A fitted model's guesses for possibly hypothetical materials (not first-principles results).

At the ML-HSE06+SOC level, the MgS$_{0.4375}$Se$_{0.4375}$Te$_{0.125}$/In$_{0.375}$Al$_{0.625}$As$_{0.6875}$Sb$_{0.3125}$ interface, (001) orientation, at the in-plane lattice constant of InP (remark: this method failed a lab check) shows a conduction band offset E$_{c}$(In$_{0.375}$Al$_{0.625}$As$_{0.6875}$Sb$_{0.3125}$) − E$_{c}$(MgS$_{0.4375}$Se$_{0.4375}$Te$_{0.125}$) of -0.19 eV.
At the ML-HSE06+SOC level, the Hg$_{0.3125}$Zn$_{0.5625}$Mg$_{0.125}$S/ZnSe interface, (001) orientation, at the in-plane lattice constant of ZnSe (remark: this method failed a lab check) shows a conduction band offset E$_{c}$(ZnSe) − E$_{c}$(Hg$_{0.3125}$Zn$_{0.5625}$Mg$_{0.125}$S) of 0.64 eV.
According to ML-HSE06+SOC, the GaSb/Hg$_{x}$Cd$_{1-x}$S (x = 0.625) interface, (001) orientation, at the in-plane lattice constant of MgTe (remark: this method failed a lab check) has a conduction band offset E$_{c}$(Hg$_{0.625}$Cd$_{0.375}$S) − E$_{c}$(GaSb) of -0.86 eV.
At the ML-HSE06+SOC level, the In$_{x}$Ga$_{1-x}$As (x = 0.0625)/In$_{0.125}$Al$_{0.625}$Ga$_{0.25}$Sb interface, (110) orientation, at the in-plane lattice constant of GaAs (remark: this method failed a lab check) shows a conduction band offset E$_{c}$(In$_{0.125}$Al$_{0.625}$Ga$_{0.25}$Sb) − E$_{c}$(In$_{0.0625}$Ga$_{0.9375}$As) of -0.06 eV.